Machine-learning estimates, not calculations

compound	space group	case	functional	remark	result
zinc-blende SiGe	-	substitutional Hf on the Ge site paired with the Ge vacancy at nearest-neighbour distance, an ordered alloy	surrogate HSE06	-	binding energy (positive if they attract) (Fermi level at the valence band's top) 0.59 eV
monoclinic HfO2	P21/c	lithium on the hafnium site next to a V_Hf vacancy	ML-estimated HSE06	-	binding energy with the Fermi level at the conduction band's bottom -1.6 eV
alpha-quartz SiO2	-	P occupying one Si site with S occupying one O site as its nearest neighbour	ML-estimated HSE06	shallow levels aren't counted	transition level below conduction band (+1/-1) 2.23 eV
Al2O3	-	Ta_int in charge state +5, θ-phase	ML-r2SCAN	-	migration energy 2.27 eV
SnO2	P42/mnm	interstitial Ge atoms in charge state +2, rutile	ML-predicted r2SCAN	-	migration barrier 0.97 eV
4H-SiC	-	single Au atom replacing C and a vacancy left by a missing Si atom on neighbouring sites	ML-estimated HSE06	-	binding energy of the pair in charge state +2 4.44 eV
ZrO2	P42/nmc	interstitial niobium diffusion, tetragonal, charge 0	ML-predicted HSE06	-	migration barrier 1.78 eV
c-BN	-	K-on-B substitution in the first coordination shell of the Be_B substitutional defect	ML-HSE06	shallow levels aren't counted	transition level above valence band (-1/-2) 2.83 eV
diamond-cubic Ge	-	one La atom in place of a host Ge atom with Bi occupying one Ge site as its nearest neighbour	estimated HSE06	-	binding energy (positive if they attract) (between neutral defects) 1.02 eV
alpha-quartz GeO2	-	S_O substitutional defect adjacent to a single I atom replacing O	ML-HSE06	shallow levels aren't counted	+3/+2 thermodynamic level (from VBM) 0.86 eV
C	Fd-3m	Be in place of one C atom next to Bi in place of one C atom	surrogate HSE06	shallow levels aren't counted	energy of the +1/0 transition above the valence band top 2.56 eV
2H-AlN	-	Br on N's site next to S on N's site	surrogate HSE06	-	complex binding energy for total charge 0 0.23 eV